# Predictions of a model fitted to DFT for possibly hypothetical materials (not simulated directly)

ML-r2SCAN with HSE06 band edges run on lithium ruthenium iridium oxide Li₄RuIrO₆ (C2), Ruᵢ defect, at the defect's most favorable μ limit (remark: further charges may be stable) finished: ΔEf(q = +2) with the Fermi energy at the VBM = 2.7 eV
ML-r2SCAN+rVV10 and r2SCAN run on ZnInAlSe4 (I-4) finished: max. e31,f (clamped film) = 0.19 C/m2
ML-r2SCAN run on barium yttrium titanium oxide BaY₂TiO₆ (P6₃/mcm) finished: electronic polarizability αe = 18 Å³ per formula unit
ML-r2SCAN+rVV10 shifted to the HSE06 gap run on bismuth gallium sulfide Bi₃GaS₆ (P2₁/m) finished: direct absorption onset at α = 10 μm⁻¹ = 2.7 eV
ML-r2SCAN run on ZrAl₃ (zirconium trialuminide) (P6₃/mmc) finished: reflectivity (450 nm) = 54 %
ML-r2SCAN run on Hf4Ta (I4/m) finished: interband ε2 at 1.5 eV = 18
ML-r2SCAN+SOC run on Ca₂PbO₄ (calcium plumbate) (Imma) finished: conduction band spin splitting parameter αc = 0.000 eV Å
ML-r2SCAN run on Ge1 Mg6 O8 (Fm3̄m) finished: volume = 9.9 Å³/atom
ML-r2SCAN run on Y₂Rh₂Al₃ intermetallic (C2/m) finished: unscreened Drude ħω_p = 4.0 eV
ML-r2SCAN+rVV10 run on Ni1 S3 Se1 W1 (P6̄m2) finished: volume = 19 Å³/atom
ML-r2SCAN run on barium aluminum vanadium boride Ba₁₄AlVB₄ (Immm) finished: reflectivity (550 nm) = 47 %
ML-r2SCAN run on Hf2MnB2 (P4/mbm) finished: E_coh = 6.4 eV atom⁻¹
ML-r2SCAN run on V₄Mn₃Os intermetallic (P3̄) finished: electronic density of states at the Fermi level N(EF) = 0.52 per eV per atom
ML-r2SCAN shifted to the HSE06 gap run on K1 Nd2 O24 P8 Rb1 (P1) finished: refractive index at 589 nm = 1.6
ML-r2SCAN+rVV10 shifted to the HSE06 gap run on As1 La2 N1 (Pnma) finished: birefringence in the long-wavelength limit = 0.21
ML-r2SCAN run on calcium lanthanum rhodium antimonide CaLa₂Rh₄Sb₃ (P4̄m2) finished: SOC-corrected formation energy = -0.9 eV atom⁻¹
ML-r2SCAN+rVV10 with HSE06 band edges run on I-42d AgAlS2(110) on P21/c LaTaO4(100) finished: conduction band discontinuity ΔEc (positive if higher in AgAlS₂) = 0.4 eV
ML-r2SCAN+SOC run on As8 K2 O21 (C2/m) finished: bandgap (r2SCAN, SOC included) = 3.1 eV
ML-r2SCAN run on yttrium manganese aluminum silicide Y₉Mn₂Al₃Si₇ (P6̄c2) finished: figure of merit ρλ along the optimal transport axis = 27 ×10⁻¹⁶ Ω m²
ML-r2SCAN+U shifted to the HSE06 gap run on B1 Co1 O6 W1 (P2₁/m) finished: estimated energy difference ΔE (absorption onset minus band gap) = 0.11 eV
ML-r2SCAN run on CaNbFeAs3 (I4/mmm) finished: reflectivity (450 nm) = 42 %
ML-r2SCAN+U run on actinium scandium tungsten oxide AcSc₁₁W₁₂O₄₈ (P2/m) finished: Young's modulus (Y) = 224 GPa
ML-r2SCAN+rVV10 shifted to the HSE06 gap run on cesium barium fluoride CsBa₂F₅ (I4/mmm) finished: n (E ∥ c, λ = 589 nm) = 1.5
ML-r2SCAN and r2SCAN+rVV10 run on magnesium manganese bromide MgMn₇Br₈ (R3̄m) finished: sub-bandgap reflectance = 0.12
ML-r2SCAN+rVV10 run on Re(0001) in contact with TiN(110) (remark: this method failed a lab check) finished: work of adhesion (capped at twice the metal surface energy) = 4.1 J/m²
ML-r2SCAN and HSE06 run on holmium gallium sulfide Ho₃GaS₆ (Cmc2₁) finished: sub-bandgap reflectance = 0.17
ML-r2SCAN run on Y2FeThSi4 (R-3) finished: ωp,min = 1.6 eV
ML-r2SCAN+rVV10 run on P213 CoSi(100) on Pmn21 Cu2CdSiSe4(010) finished: shortest distance across the interface = 2.3 Å
ML-HSE06 run on Br4 O12 Pu1 (P4₂/n), (111) facet, from the bulk band edges finished: CBM depth below vacuum = 6.2 eV
ML-r2SCAN run on Ge1 In2 Ir3 (Pnma) finished: electronic density of states at the Fermi level N(EF) = 0.37 per eV per atom
ML-HSE06 run on K₂TiO₃ (potassium metatitanate) (Pnma) finished: sub-bandgap reflectance = 0.066
ML-r2SCAN run on B6 Ni4 Pd2 Sm3 (C2/c) finished: visible light transmittance of a 10 nm film = 29 %